Q: What does ML-r2SCAN+rVV10 give for double-layer TaRuS₄ (remark: this method failed a lab check)?
A: The energy per unit area required to separate the layers is 0.364 J/m².

Task: estimate the ML-r²SCAN result for In₃Ga₄Cu₈SnO₁₆ in No. 60.
Answer: bulk modulus 148 GPa

Task: estimate the ML-r²SCAN result for Sr5Mg5Sn in P-6m2.
Answer: ħω_p 2.34 eV

Q: What does ML-HSE06 give for titanium molybdenum ruthenium oxide (Ti₁₀MoRu₃O₂₄) in No. 12?
A: The predicted VBM–CBM gap is 0.90 eV.

Q: What does ML-r2SCAN+rVV10 give for the Nb₂CS₂–monolayer BiOI interface?
A: The unrelaxed interfacial cleavage energy is 0.26 J/m².

Q: What does ML-r2SCAN+rVV10 with HSE06 band edges give for a TiH₂ (101) [I4/mmm] contact on BiGaO₃ (010) [Pcca] (remark: this method failed a lab check)?
A: The Ec − EF at the interface is 0.95 eV.

Task: estimate the ML-r2SCAN with HSE06 band edges result for O on S's site in Na3Y4CuSe2S6 in Cm (remark: further charges may be stable).
Answer: (0/-1) charge transition level above the VBM 2.61 eV

Task: estimate the ML-r²SCAN result for a (0001)-oriented surface of MgMn₆Sn₆ intermetallic in No. 191.
Answer: γ_surf 0.79 J/m²

Q: What does ML-PBEsol give for hafnium tantalum carbide (HfTa₂C₃) in No. 164?
A: The ρ(300 K) is 15.8 μΩ cm.

Q: What does ML-r²SCAN give for AuSbO₄ in No. 15 (at 300 K)?
A: The isotopically pure κph is 12.8 W/(m·K).

Task: estimate the ML-r²SCAN result for the Bi₃Mg/a-HfO₂ interface (remark: a learned potential made the glass; this method failed a lab check).
Answer: Φm,eff 3.72 eV

Task: estimate the ML-r2SCANh result for La3Pr2Au5O10 in Immm.
Answer: high-frequency relative permittivity 5.03